compound & symmetry & case & method & remark & result \\
\hline
orthorhombic Cd$_2$AlLu$_3$S$_8$ & Ima2 & - & ML-r2SCAN and HSE06 & - & static ε$_r$ 11.5 \\
R32 Ni3Se2(10-11) on Pnma YScO3(100) & - & - & ML-r2SCAN+rVV10 & this method failed a lab check & interface separation energy 0.88 J m-2 \\
rhombohedral MgK$_2$CsF$_5$ & R3c & - & ML-r2SCAN0 & without LO-TO splitting & maximum zone-center phonon frequency (no LO-TO splitting) 515 1/cm \\
tetragonal tellurium dioxide (100)/rhombohedral Ba$_2$NF(10-11) interface & - & - & ML-r2SCAN+rVV10 & this method failed a lab check & interface separation energy 1.61 J m-2 \\
tantalum nitride (10-11) [P-6m2] deposited on tetragonal tin dioxide (101), coincidence cell 3 & - & - & ML-r2SCAN+rVV10 with HSE06 band edges & this method failed a lab check & electron barrier height -0.35 eV \\
triclinic C$_{16}$H$_{10}$Cl$_2$F$_4$Ge$_6$O$_2$ & P-1 & - & ML-r2SCAN+rVV10 & - & hole effective mass 4.4 m0 \\
orthorhombic Hf$_2$K$_2$Se$_5$ & Cmce & - & ML-r2SCAN+rVV10 & - & hole effective mass 0.71 m0 \\
C21H15ClO & Cc & - & ML-r2SCAN+rVV10 & - & hole effective mass 9.6 m0 \\
Cu1 Sm1 Tl2 & No. 139 & - & ML-DFT-r2SCAN & - & modulus of elasticity in shear 27.5 GPa \\
monoclinic Al$_2$Ba$_4$AgLiO$_8$(100) & P2$_1$ & - & ML-DFT-r2SCAN & - & ionization potential (IP) 3.79 eV \\
orthorhombic ZnTbCsSe$_3$ & Cmcm & Zn-site Li (LiZn), defect formation energy minimized over growth conditions & ML-r2SCAN+rVV10 with HSE06 band edges & further charges may be stable & defect formation energy with E$_F$ halfway between the VBM and CBM -0.48 eV \\
WSSe monolayer (Se side down) supported on PdBi$_2$ & - & - & ML-r2SCAN+rVV10 & - & unrelaxed W$_{sep}$ 0.33 J m-2 \\
Cd3MgTe4 & I4/mcm & - & ML-r2SCAN+rVV10 & - & direction-averaged coefficient of linear thermal expansion (CLTE) at 300 K 6.2 ppm/K \\
ScPt2Sn & Fm-3m & Pt and Sc on each other's sites, charge: 0 & ML-DFT-r2SCAN & - & formation energy of a pair of neighbouring anti-site defects 2.04 eV \\
monoclinic SnSb$_2$As$_2$Se$_2$S$_6$ & P2$_1$ & vacant Se site (VSe) & ML-DFT-HSE06 & further charges may be stable & ε(+1/0) − E$_v$ 0.69 eV \\
tetragonal InTiRh$_2$ & P4/mmm & - & ML-DFT-r2SCAN & - & bare plasma frequency ω$_{pl}$ 3.89 eV \\